Properties predicted by machine learning for real and hypothetical materials.

When a Be-for-Al substitution in ordered Ga0.25Al0.75P (P-43m) is calculated with an ML model of the study of a defect (r²SCAN, against HSE06's band edges) (remark: further charges may be stable), the defect formation enthalpy at mid-gap E_F under the growth conditions most favourable to the defect is 0.4 eV.

When a P-for-Si substitution in Nd2Y4Si7O23 (R3) (defect formation energy minimized over growth conditions) is calculated with ML-r²SCAN with HSE06 band edges (remark: further charges may be stable), the formation energy (E_F = E_g/2) is 0.0 eV.

We ran ML-r²SCAN with HSE06 band edges on a F-for-Se substitution in CuAl3As2Se2 (P-4m2) (defect formation energy minimized over growth conditions) (remark: further charges may be stable) and found that its formation energy (E_F = E_g/2) is 2.4 eV.

We ran ML-r²SCAN with HSE06 band edges on a S-on-Ag antisite defect in YAgHfS4 (Imma) (defect formation energy minimized over growth conditions) (remark: further charges may be stable) and found that its formation energy (E_F = E_g/2) is 1.4 eV.

When C on Sb's site in ZnSnSbP (Cc) is calculated with an ML model of the study of a defect (r²SCAN+rVV10, against HSE06's band edges) (remark: further charges may be stable), the defect formation enthalpy at mid-gap E_F under the growth conditions most favourable to the defect is 2.5 eV.

We ran ML-r²SCAN+rVV10 with HSE06 band edges on a Zn-for-P substitution in ordered Sr0.5Ca0.5P (P-62m) (defect formation energy minimized over growth conditions) (remark: further charges may be stable) and found that its formation energy (E_F = E_g/2) is 1.8 eV.

We ran ML-r²SCAN+rVV10 with HSE06 band edges on Al on Cd's site in Cd3Te2Se (Cc) (in the growth that favours it most) (remark: further charges may be stable) and found that its formation energy (E_F = E_g/2) is -0.1 eV.

When a F-for-O substitution in Hf3Zr9O23 (P1) (defect formation energy minimized over growth conditions) is calculated with ML-r²SCAN with HSE06 band edges (remark: further charges may be stable), the formation energy (E_F = E_g/2) is 0.4 eV.